Estimates, from a fitted model

# ML-estimated melting temperature [K]; ML-estimated formation enthalpy [eV/atom]; ML-estimated linear thermal expansion coefficient [10⁻⁶/K]
KH3S2, 402, -0.58, 29.3
InNbS2, 1391, -1.0, 12.3
AgYS2, 1456, -1.6, 11.1
Ba3GeBr2, 1333, -1.7, 21.5
ErRb3Cl6, 1073, -2.4, 31.5
NaSeSnN (Pnma), 1107, -0.49, 15.0
EuBr3, 879, -2.0, 23.7
PbNi3, 1264, -0.01, 14.0
Cu2Ba, 959, -0.06, 18.7
Ru7Ni3 (C2/m), 1879, 0.05, 8.5
Ba5P3O12F, 1941, -3.3, 14.9
BaB2, 1852, -0.17, 8.1
HoNi4Sn2, 1479, -0.47, 13.1
LaSeI, 1495, -2.1, 17.0
Li2CdSnTe4, 919, -0.61, 10.7
Cl7H3Os, 355, -0.61, 29.7
BiCu2VO6, 1232, -1.5, 8.7
TeMg12, 908, -0.15, 23.5
Rh8In9Dy26, 1287, -0.67, 12.2
HoTeF, 1746, -2.8, 13.2
LaK3Cl6, 939, -2.4, 31.0
AuMn2Zr, 1642, -0.34, 12.2
SnCl4, 290, -1.1, 28.6
Zn2Ba3H3I3Cl4, 726, -1.7, 26.6
KTe2, 753, -0.62, 30.2
Cl3OAs, 288, -0.8, 29.2
SCl4, 254, -0.30, 38.0
Cs2SCl6, 765, -1.2, 41.9
HoCd2, 1365, -0.38, 16.3
CrGeF8, 540, -2.6, 19.8
FeKCs2F6, 1046, -2.9, 23.5
Ti6Nb5, 1770, -0.03, 8.5